# Estimates from a network trained on simulations (not simulated directly)

Compound & Space group & Functional & Remark & Result \\
\hline
Sr2Mg6Ag4Ir3Rh & P4/m & ML-r2SCAN & - & volume-normalised absorption cross-section of a small spherical particle in water over 700–1350 nm 5.30 μm²/μm³ \\
HfS$_{2}$(0001) (P$\bar{3}$m1)/LaYO$_{3}$(100) (Pnma) stack, coincidence cell 2 & - & ML-r²SCAN+rVV10 with HSE06 band edges & - & E$_{c}$(HfS$_{2}$) - E$_{c}$(LaYO$_{3}$) -4.49 eV \\
melt-quenched amorphous Si$_{0.53}$Al$_{0.36}$Ba$_{0.11}$O$_{0.452}$N$_{0.839}$ & - & ML-r²SCAN+rVV10 & a learned potential made the glass & average bond length 1.997 Å \\
Fr$_{2}$NpF$_{6}$ & P$\bar{3}$m1, No. 164 & ML-r²SCAN+U & - & saturation magnetization 0.187 T \\